{"compound": "orthorhombic Er2B5P3H24", "space_group": "P2_12_12_1", "method": "ML-r²SCAN+rVV10", "single-crystal elastic constant C11 [GPa]": 39}